Estimated by a model fitted to DFT

Calculations on cubic CdSe(100) on top of BaZnOS(010) with ML-r2SCAN+rVV10 yield an ideal work of separation (W_sep) of 0.54 J/m^2.

Calculations on Li3NbO4(110) on top of GaAs(110) with ML-r2SCAN+rVV10 yield an ideal work of separation (W_sep) of 0.54 J/m^2.